Estimated by a model fitted to DFT

crystal & method & work of interfacial separation [J/m^2] \\
\hline
Mn5Ge3 (10-10) on top of NiMnSb (110) & ML-r²SCAN+rVV10 & 2.4 \\